Machine-learning estimates for possibly hypothetical materials (not calculations).

crystal  space group  theory  phonon free energy at 600 K [meV atom⁻¹]
CuZnMnSnS4  I-4  ML-r²SCAN+rVV10  -155
YGa(PO4)2  I-4m2  ML-DFT-r2SCAN  0
ScSb2S3  P-3m1  ML-r²SCAN+rVV10  -164
SbRh3  Pm-3m  ML-DFT-r2SCAN  -160
YRhFe2O6  R3  ML-r²SCAN+U  -41
Sm2Pt2O7  Fd-3m  ML-DFT-r2SCAN  -46
SrO2  Pnma  ML-DFT-r2SCAN  -89
CdBSe2(SeH)  P21/c  ML-DFT-r2SCAN  -107
TlBiS2 (thallium bismuth sulfide)  R-3m  ML-r²SCAN+rVV10  -232
Sc5Rh4Au  P4/mmm  ML-DFT-r2SCAN  -159
AgCuHgGaSe4  I-4  ML-r²SCAN+rVV10  -215
ZrTiS4  P2/m  ML-r²SCAN+rVV10  -116
CsUO3  Pm-3m  ML-r²SCAN+U  -115
Ca4SiP4  Pc  ML-r²SCAN+rVV10  -111
K2AgAl3F12  R-3m  ML-DFT-r2SCAN  -83
Co4W5S15O48  P1  ML-r²SCAN+U+rVV10  -25
Ca4TiC4  P1  ML-DFT-r2SCAN  -59
Na4BaAuAs2  C2/m  ML-DFT-r2SCAN  -211
Mn6FeIr2O12  P-6c2  ML-r²SCAN+U  -53
CaPdF6  P1  ML-DFT-r2SCAN  -89
NaAuO  I4/mmm  ML-r²SCAN+rVV10  -126
Sc3Ga3Fe2O12  P63/mmc  ML-DFT-r2SCAN  -33
BaCu2(PO4)2  P21/c  ML-DFT-r2SCAN  -30
Sr3PbO4  Pmn21  ML-DFT-r2SCAN  -129
CdNiW2O8  Cmcm  ML-r²SCAN+U  -50
Ca5Sc8Zn4O21  I4/m  ML-DFT-r2SCAN  -48
V2Sb2S7O29  P32  ML-r²SCAN+rVV10  -10
Mg5SeS4  R3c  ML-DFT-r2SCAN  -107
ZnHgTeSe  R3m  ML-r²SCAN+rVV10  -238
BaPdSc2O6  Pnma  ML-DFT-r2SCAN  -47
TlPdF6  P-1  ML-DFT-r2SCAN  -110
PdP2O6  Cc  ML-DFT-r2SCAN  3